Estimates only: a machine-learned model predicted what each named method would give, and no value below is a calculation or measurement. Some random noise has been added.

In ML-HSE06, the defect-defect binding energy associated with a single Ni interstitial and a single Sn atom replacing Si in adjacent positions in the 3C-SiC lattice (remark: all defects neutral) is 0.2 eV.
When an extra N atom between lattice sites and a single C atom replacing O on neighbouring sites in In2O3 (Ia-3) is treated with ML-HSE06, the neutral-state binding energy is 4.55 eV.
As for a pair of adjacent defects in monolayer MoTe2 comprising one F atom in place of a host Mo atom and an extra Cu atom on the monolayer, the neutral-pair binding energy with ML-HSE06 comes out at 2.4 eV.
Estimated defect binding energy (pair and separate parts all uncharged, positive means bound) for the Na_In substitutional defect adjacent to a single Cu atom replacing In in InGaAs2 (P-4m2) (ML-HSE06): 0.3 eV.
The pairwise binding energy for a pair of adjacent defects in tetragonal SrTiO3 comprising P on the Sr sublattice and Fe substituting for Sr (remark: all defects neutral), according to ML-HSE06, is 0.6 eV.
The ML-HSE06 neutral binding energy (referenced to the two isolated neutral defects, positive if pairing is favoured) for an extra Ag atom between lattice sites and H substituting for As side by side in GaAs (F-43m) is about 2.5 eV.
When bixbyite In2O3 with the Bi_O substitutional defect sitting right next to substitutional S on the O site is treated with ML-HSE06, the complex binding energy (sum of the two neutral formation energies minus that of the neutral pair) is 0.2 eV.
For a system consisting of one Ca atom in place of a host Ti atom directly beside an extra Ta atom between lattice sites in TiO2 (I41/amd) (remark: all defects neutral), the ML-HSE06 defect-pair binding energy is 4.7 eV.
As for the nearest-neighbour pair of Te at a site normally held by O and S on the O sublattice in rutile GeO2, the association energy (energy released on pairing, with all species neutral) with ML-HSE06 comes out at 0.5 eV.
For the nearest-neighbour pair of one S atom in an interstitial position and a single Fe atom replacing Y in Y2O3 (Ia-3), the ML-HSE06 binding energy (energy released when two neutral defects form a neutral pair) is 2.7 eV.
The neutral complex binding energy for one Bi atom in place of a host Se atom and the Au_i defect in adjacent positions in the zinc-blende ZnSe lattice, according to ML-HSE06, is 0.8 eV.
